Machine-learning estimates for materials that may not exist (not simulated directly)

Lu2Ge2O7 in Imm2 was studied in ML-HSE06, where its estimated E_gap equals 5.07 eV.
Within ML-HSE06, Mg4Ni3O7 in R-3 is found to have an estimated E_gap of 5.16 eV.
Within ML-HSE06, K3Rb2Li4Ce3Br18 in P21/c is found to have an estimated E_gap of 4.32 eV.
Within ML-HSE06, SeH in C2/m is found to have an estimated E_gap of 1.89 eV.
Within ML-HSE06, hexagonal SrPdS in P6₃/mmc is found to have an estimated E_gap of 0.26 eV.
Within ML-HSE06, monoclinic Be₃Au in P2 is found to have an estimated E_gap of 0.00 eV.
triclinic C₁₅H₁₄O₂ in P1̄ was studied in ML-GW (G0W0 from HSE06), where its estimated E_gap equals 5.15 eV.
hexagonal Y₃Sc₃RuTe₂ in P6̄2m was studied in ML-HSE06, where its estimated E_gap equals 0.00 eV.
Within ML-HSE06, monoclinic Ba₃WO₆ in P2₁/c is found to have an estimated E_gap of 4.31 eV.
Within ML-GW (G0W0 from r²SCAN), monoclinic AgCaInSe₃ in Cm is found to have an estimated E_gap of 1.47 eV.
NaYO2 in Ima2 was studied in ML-HSE06, where its estimated E_gap equals 5.19 eV.
Within ML-HSE06, tetragonal Ba₁₃Sn₈Ge₆As₂₂ in I4̄2m is found to have an estimated E_gap of 1.14 eV.
triclinic Ni₄Rh₇ in P1̄ was studied in ML-HSE06, where its estimated E_gap equals 0.00 eV.
orthorhombic Ti₆TaAl₅ in Cmmm was studied in ML-HSE06, where its estimated E_gap equals 0.00 eV.
Within ML-HSE06, Sr2SiGeTe6 in P-1 is found to have an estimated E_gap of 1.02 eV.
K2HgCd2Te4 in P-1 was studied in an ML model of an optimally tuned hybrid with spin-orbit coupling, where its estimated E_gap equals 2.14 eV.
tetragonal K₃AlF₆ in I4/m was studied in ML-evGW0, where its estimated E_gap equals 11.26 eV.
monoclinic Pr₄Mg₂Zr₃Sn₃N₁₂ in C2/m was studied in ML-HSE06 (remark: 4f levels left out), where its estimated E_gap equals 1.09 eV.
triclinic MoTiCoO₆ in P1 was studied in ML-GW (G0W0 from r²SCAN), where its estimated E_gap equals 1.72 eV.
monoclinic Ba₂Y₂AgF₁₃ in C2/c was studied in ML-HSE06, where its estimated E_gap equals 2.40 eV.
orthorhombic Ba₃BiP in Pnma was studied in ML-DD-r²SCANH with spin-orbit coupling, where its estimated E_gap equals 1.26 eV.
Within ML-HSE06, C12H9EuP2O8 in Cc is found to have an estimated E_gap of 2.17 eV.
tetragonal CH₃EuO₇S in P4₁ was studied in ML-HSE06, where its estimated E_gap equals 2.85 eV.
cubic Tm₃Cr₅O₁₂ in Ia3̄d was studied in ML-HSE06+D3 (remark: 4f levels left out), where its estimated E_gap equals 4.10 eV.
monoclinic Ho₂O₂(SO₄) in C2/c was studied in ML-HSE06 (remark: 4f levels left out), where its estimated E_gap equals 7.22 eV.
Within ML-DD-RSH-CAM with spin-orbit coupling, La2BiScO6 in R-3 is found to have an estimated E_gap of 4.52 eV.
Within ML-HSEsol, tetragonal Fr₃MnF₇ in P4/mbm is found to have an estimated E_gap of 4.33 eV.
Within ML-HSEsol, LaCa3Sb3 in R-3 is found to have an estimated E_gap of 1.35 eV.
Within ML-HSE06, orthorhombic In₂WN₄ in Pmma is found to have an estimated E_gap of 2.00 eV.
Within ML-HSE06, monoclinic CuSnSi₃As₃ in Cm is found to have an estimated E_gap of 0.18 eV.
NaAlO2 in Pna21 was studied in ML-HSE06, where its estimated E_gap equals 5.78 eV.
Y6P2Te3S in C2/m was studied in ML-HSE06, where its estimated E_gap equals 0.00 eV.